Zn$_x$Mg$_{1-x}$S (x = 0.3125)/Ge$_{1-x}$Sn$_x$ (x = 0.0625) heterojunction (substrate: GaAs(110)); ML-HSE06 + spin-orbit coupling (remark: this method failed a lab check); conduction band offset of Ge$_{0.9375}$Sn$_{0.0625}$ with respect to Zn$_{0.3125}$Mg$_{0.6875}$S -0.42 eV
In0.75Ga0.25As0.625P0.375/Al0.5625Ga0.4375As0.6875P0.3125 on InP(001); ML-HSE06 + spin-orbit coupling (remark: this method failed a lab check); conduction band offset of Al$_{0.5625}$Ga$_{0.4375}$As$_{0.6875}$P$_{0.3125}$ with respect to In$_{0.75}$Ga$_{0.25}$As$_{0.625}$P$_{0.375}$ 0.53 eV